Estimates, from a fitted model

Each compound, then its ML-estimated atomic volume [Å³]
Cr2Na6O21W4: 14.28
AuBaF7: 14.86
AgSe6SiTa2: 22.2
Ge3Te: 24.0
AlLi3Sb2: 21.5
VZnNaO4: 13.36
CaGd2O4: 14.41
CrK2N5O15: 13.55
Sm4BC2Br3: 22.1
CuH4C6TeN2Cl3: 14.95
B4MoNa2O10: 11.46
Al2Br2Cu3O8Pb: 15.69
I12InRb4Sb: 44.3
Ti2Lu2Sb2O3: 16.96
LiInBr4: 30.2
Al2As2CsNaO9: 15.48
Br7Nd8Ti4: 27.3
S3TeZr: 23.8
Cs2O7PbSe2: 19.09
Gd2InZr: 27.1
ZrTe1.68O0.32: 27.0
GaBPbO3F2: 11.70
NaPrS2: 24.4
EuH4N2Na6O7: 12.25
C12F21Se2V2: 13.60
triclinic H4KN9PdV2 (P-1): 12.19
CrF4H5O2: 9.29
Ag2B2Te5: 25.1
AsFNa2NiO4: 12.33
Er4InRh0.12Ni1.88Ge4: 19.38
MgCuSi2P3: 18.26
Al2Cl3: 26.0